Estimated by a model fitted to DFT

Crystal & Space group & Case & Functional & Migration barrier [eV] \\
\hline
rutile SnO$_{2}$ & P4$_{2}$/mnm, No. 136 & Ge$_{i}$ migration, net charge 0 & ML-r2SCAN & 0.75 \\